Surrogate-model predictions

compound; space group; system; method; result
theta-Al₂O₃; -; scandium–phosphorus complex (Sc(Al)–P(Al)); ML-HSE; pair binding energy (energy cost of separating the pair) for p-type limit, EF = Ev 0.1 eV
4H-SiC; -; hydrogen–germanium complex (Hᵢ–Ge(Si)); surrogate HSE; pair binding energy (energy cost of separating the pair) for (Ge(Si)-Hᵢ)• from Ge(Si)× + Hᵢ• 0.14 eV
diamond cubic Si; #227; chromium–antimony complex (Crᵢ–Sb(Si)); ML-HSE; pair binding energy (energy cost of separating the pair) for (Sb(Si)-Crᵢ)•• from Sb(Si)• + Crᵢ• -0.36 eV
monoclinic HfO2; P21/c; interstitial Cr next to interstitial H; estimated HSE; pair binding energy (energy cost of separating the pair) for n-type limit, EF = Ec -0.11 eV
wurtzite GaN; #186; boron–silver complex (B(Ga)–Ag(Ga)); ML-predicted HSE; pair binding energy (energy cost of separating the pair) for (Ag(Ga)-B(Ga))• from Ag(Ga)• + B(Ga)× 0.59 eV